Neural-network predictions for real and hypothetical materials (not calculations)

ML-DFT-r2SCAN run on non-crystalline Fe-Co-B (33 at.% Co and 26 at.% B, balance Fe) (remark: a learned potential made the glass) finished: mass density = 7.66 g cm⁻³
an ML model of a dielectric-dependent hybrid + SOC run on β-Al0.75In0.5Ga0.75O3/β-Y2O3 heterostructure, strained to β-Al0.5Ga1.5O3 (001) (remark: this method failed a lab check) finished: ΔEc (β-Y2O3 relative to β-Al0.75In0.5Ga0.75O3) = 1.95 eV
ML-DFT-r2SCAN run on BaGe2W3O12 [Immm], (011) facet finished: ionization potential (IP) = 5.88 eV
ML-r2SCAN+rVV10 run on Ga4PCl3 [P21], (100) surface finished: surface energy = 0.20 J/m^2
an ML model of a learned potential run on amorphous Si56La37Sc7 oxynitride with 20% N finished: mass density = 4.31 g cm⁻³
ML-HSE06 + SOC run on Hg0.5625Zn0.4375S0.3125Te0.6875/InAs1−xPx (x = 0.375) heterostructure, strained to InP (110) (remark: this method failed a lab check) finished: ΔEv (Hg0.5625Zn0.4375S0.3125Te0.6875 relative to InAs0.625P0.375) = 0.22 eV
ML-DFT-r2SCAN run on Se-Te-Ge glass (34 at.% Te and 15 at.% Ge, balance Se) (remark: a learned potential made the glass) finished: static dielectric constant = 15.5
ML-DFT-HSE06 run on CsSbTe4S5 [Pm] finished: estimated band gap = 1.51 eV
ML-DFT-HSE06 run on Tm4B6O15 [C2/c], (111) surface, from the bulk band edges (remark: 4f levels left out) finished: ionization potential (IP) = 7.90 eV
ML-DFT-r2SCAN run on Li6MgH8 [Fm-3m] finished: shear modulus = 31.1 GPa
ML-DFT-r2SCAN run on Ge-In-Se-Te glass (23 at.% In, 20 at.% Se and 11 at.% Te, balance Ge) (remark: a learned potential made the glass) finished: static dielectric constant = 27.9
ML-DFT-r2SCAN run on Sb2O2(SO4) [P21212], (010) surface finished: surface energy = 0.25 J/m^2
ML-r2SCAN with HSE06's shift run on tantalum barium lanthanum germanium oxide glass (Ta0.49Ba0.18La0.18Ge0.15O1.975) (remark: a learned potential made the glass; this method failed a lab check) finished: estimated E_Tauc = 5.09 eV
ML-DFT-r2SCAN run on scandium monosilicide/boron phosphide (001) stack finished: interfacial energy per unit area (γ_int) = 0.68 J/m^2
ML-DFT-HSE06 run on AuO(ReO4) [Pnma], (101) facet, from the bulk band edges finished: ionization potential (IP) = 8.95 eV
ML-DFT-HSE06 run on LaTlTeO6 [P-31c] finished: estimated band gap = 3.67 eV
ML-DFT-r2SCAN run on Sn7Ge3Pd3Rh15Au2 [Cmc21] finished: shear modulus = 58 GPa
ML-DFT-r2SCAN run on Sc2MoSi2 [P4/mbm] finished: K0 = 132 GPa
ML-DFT-r2SCAN run on largely disordered AuIr/amorphous alumina (remark: a learned potential made the glass) finished: work of separation with slabs frozen at the interface geometry = 0.99 J/m^2
ML-DFT-r2SCAN run on Sc3CoC4/zinc telluride (110) stack finished: interfacial energy per unit area (γ_int) = -0.02 J/m^2
ML-DFT-HSE06 run on AcAlO3 [R-3c], (10-11) surface, from the bulk band edges finished: ionization potential (IP) = 6.80 eV
ML-DFT-r2SCAN run on Ca3Al2Sn2 [Immm] finished: K0 = 44.9 GPa
ML-r2SCAN+rVV10 with HSE06 band edges run on Pb(111) on C(001) (diamond structure) finished: n-SBH = 4.38 eV
ML-DFT-r2SCAN run on Al4HfCS6 [F-43m] finished: shear modulus = 49 GPa